Machine-learning estimates, not calculations

c-BAs, first-neighbour pair formed by substitutional Se on the As site and In at a site normally held by B; ML-predicted HSE06; binding energy with the Fermi level at the conduction band's bottom: 0.42 eV
diamond-cubic Ge [Fd-3m], Ga on Ge's site next to Zn on Ge's site; ML-predicted HSE06; binding energy (positive if they attract) (Ga_Ge(-1) + Zn_Ge(-2) + 2 h⁺ → Ga_Ge–Zn_Ge(-1)): -0.11 eV
wurtzite ZnO, complex of a Fe atom at an interstitial site and a Fe interstitial; ML-predicted HSE06; binding energy associated with Fe_i(+1) + Fe_i(+2) → Fe_i–Fe_i(+3): -0.6 eV
bixbyite In2O3 [Ia-3], extra Li atom between lattice sites immediately neighbouring the Ge_In substitutional defect; surrogate HSE06; binding energy with the Fermi level at the host's own trapped hole's level: -0.17 eV
monoclinic HfO2 [P21/c], nearest-neighbor pair of an Y atom occupying a Hf site and an As_Hf substitution; estimated HSE06; energy released by the reaction As_Hf(+1) + Y_Hf(0) → As_Hf–Y_Hf(+1): 0.54 eV
3C-SiC, Sn on the Si sublattice and one Cr atom in an interstitial position on neighbouring sites; ML-predicted HSE06; defect-pair binding energy for Sn_Si(0) + Cr_i(0) → Sn_Si–Cr_i(0): 0.06 eV
alpha-CaF2, Al occupying one Ca site immediately neighbouring a single F interstitial; surrogate HSE06; binding energy, neutral complex from neutral partners: 7.52 eV
beta-Ga2O3 [C2/m], nearest-neighbor pair of S at an O site and Mn replacing a Ga atom; estimated HSE06; binding energy (positive if they attract) (Mn_Ga(-1) + S_O(0) → Mn_Ga–S_O(-1)): 0.01 eV
bulk 2H-WS2, P on S's site next to interstitial S; surrogate HSE06; binding energy of the neutral pair: 0.69 eV
In0.5Ga0.5As, with In and Ga in alternate (001) planes (the real alloy is mostly random), complex of Mo on the Ga sublattice and one K atom in an interstitial position at nearest-neighbour separation; ML-HSE06; pair binding energy for a Fermi level at the conduction band's bottom: 0.12 eV
silicon (Si), Ga substitutional neighboring interstitial vanadium; estimated hybrid DFT (HSE06); binding energy (positive if they attract) (Fermi level at mid-gap): 0.97 eV
corundum (Al2O3), K-on-Al substitution adjacent to Ga occupying one Al site; ML-predicted HSE06; complex binding energy for total charge -2: 0.11 eV
zinc-blende GaAs [F-43m], Cu at a Ga site next to Hf in place of one Ga atom; ML-predicted HSE06; binding energy for E_F pinned at the valence band's top: 0.2 eV
α-quartz SiO2, nearest-neighbour pair of an interstitial Na atom and P on the Si sublattice; surrogate HSE06; neutral binding energy: 3.72 eV
wurtzite GaN [P63mc], In-on-Ga substitution immediately neighbouring an extra Fe atom between lattice sites; surrogate HSE06; binding energy of the +2 complex: 0.04 eV
zinc-blende AlAs, nearest-neighbour configuration of a single Sb atom replacing Al and Sb on the Al sublattice; estimated HSE06; binding energy (positive if they attract) (Fermi level at the valence band's top): -1.35 eV
zinc-blende ZnS [F-43m], 1NN complex of substitutional Na on the Zn site with substitutional Y on the Zn site; ML-HSE06; binding energy, neutral complex from neutral partners: 3.71 eV
HfZrO4 [Pc], nearest-neighbour configuration of the Li interstitial and an extra C atom between lattice sites, an ordered alloy; surrogate HSE06; binding energy when E_F lies at the conduction band's bottom: 0.28 eV
monoclinic ZrO2, Li in place of one Zr atom beside K substituting for Zr; ML-predicted HSE06; binding energy (positive if they attract) (K_Zr(-3) + Li_Zr(-3) → K_Zr–Li_Zr(-6)): -1.02 eV
HfSiO4 [I41/amd], Sr on Si's site next to W on Si's site; ML-estimated HSE06; binding energy in the neutral charge state: 5.07 eV
zinc-blende InP [F-43m], 1NN complex of Cl occupying one P site with Li substituting for In; ML-estimated HSE06; fixed-charge binding energy for Cl_P(+2) + Li_In(-2) → Cl_P–Li_In(0): 1.91 eV
zinc-blende CdTe, S-on-Te substitution with Ga at a site normally held by Te as its nearest neighbour; surrogate HSE06; equilibrium binding energy at the conduction band's bottom: 0.22 eV
cubic BN, C on N's site next to Fe on B's site; surrogate HSE06; binding energy (positive if they attract) (C_N(-1) + Fe_B(-1) → C_N–Fe_B(-2)): -1.09 eV
tetragonal SrTiO3, nearest-neighbor pair of substitutional Si on the Ti sublattice and Mg replacing a Ti atom; estimated HSE06; complex binding energy, Mg_Ti(-2) + Si_Ti(0) → Mg_Ti–Si_Ti(-2): 0.02 eV
InGaZnO4 [P2/m], substitutional Hf on the In sublattice next to a Sb atom occupying a Ga site, an ordered alloy; surrogate HSE06; neutral complex dissociation energy: -0.41 eV
rock-salt MgO, nearest-neighbour pair of the La-on-Mg substitution and an extra Na atom between lattice sites; estimated HSE06; binding energy for E_F pinned at the valence band's top: -0.42 eV
rhombohedral LaAlO3, Fe substituting for Al next to Y at a La site; ML-predicted HSE06; energy gain upon Fe_Al(-1) + Y_La(0) → Fe_Al–Y_La(-1): 0.11 eV
C [Fd-3m], P on the C sublattice and interstitial Cu on neighbouring sites; ML-estimated HSE06; equilibrium binding energy at mid-gap: -0.61 eV